formula & symmetry & functional & result \\
\hline
orthorhombic Ca3AsN(110)/trigonal Ge2Sb2Te5(0001) & - & ML-r2SCAN+rVV10 & interface dipole potential step ΔV -1.84 eV \\
Nb3AcBi6O18 & P1 & ML-r2SCAN+U & AU 0.57 \\